At the ML-r²SCAN level, a largely disordered Zr3Cu gate on a-Al2O3, with 2 O/nm² at the interface (remark: a learned potential made the glass) shows an unrelaxed interfacial separation energy per unit area of 3.52 J/m2. At the ML-r²SCAN+rVV10 level, BaSrTi2O6 (110) (I4mm) [perovskite (100)]/BiOF (001) (P4/nmm) (remark: this method failed a lab check) shows a work of interfacial separation of 1.18 J/m2. At the ML-r²SCAN level, 57ZnO·25.8WO3·7.5In2O3·9.7SiO2 glass (remark: a learned potential made the glass) shows a static relative permittivity of 12.4. According to ML-r²SCAN with HSE06 band edges, PdGa on c-BN(001) (remark: this method failed a lab check) has a φBn of 3.21 eV. According to ML-r²SCAN, a (210)-oriented orthorhombic ZrAgSn surface (Pnma, #62) has an E_vac − EF of 4.30 eV. According to ML-GGA-PBEsol, orthorhombic In7Hf10N15 (Immm, #71) has an estimated E_gap of 0.00 eV. At the ML-r²SCAN+U level, triclinic V2FeSi2PbO11 (P-1, #2) (remark: without LO-TO splitting) shows a highest optical phonon frequency at Γ of 1061 cm^-1. According to ML-r²SCAN with HSE06 band edges, a lithium self-interstitial in triclinic LiReO4 (P-1, #2) (remark: further charges may be stable) has a (0/+) thermodynamic transition level above the valence band edge of 4.28 eV. At the ML-r²SCAN+U level, triclinic Mg2MnAsO6 (P1, #1) shows an estimated E_gap of 1.34 eV. According to ML-r²SCAN, orthorhombic Y3GeN (Cmcm, #63) has an estimated E_gap of 0.00 eV. According to ML-r²SCAN+rVV10, 37SiO2·36GeO2·27ZrO2 glass (remark: a learned potential made the glass) has a ΔE_form of -2.67 eV atom⁻¹. At the ML-r²SCAN level, a single Y ↔ In site swap in monoclinic InY3S6 (P2_1/m, #11) (charge: 0) shows an energy required to interchange two atoms on nearby lattice sites of 0.62 eV. At the ML-r²SCAN+rVV10 level, CaIn4SnS8 (C2/m) shows a formation energy per atom of -0.92 eV atom⁻¹. At the ML-r²SCAN level, the interface between LuSi and CdSe (10-10) shows an interfacial energy of -0.85 J/m2. At the ML-r²SCAN+rVV10 with HSE06 band edges level, a Cu (001) coating on rock salt-structured LiF (110) shows a φBn of 5.94 eV. According to ML-r²SCAN, the (101) surface of MoSi (I41/amd) has an E_vac − EF of 4.60 eV.